Estimates from a network trained on simulations for possibly hypothetical materials (not calculations)

ML-r2SCAN with HSE06 band edges run on TaC on CdTe (001) (remark: this method failed a lab check) finished: barrier height Φ_Bn = 0.29 eV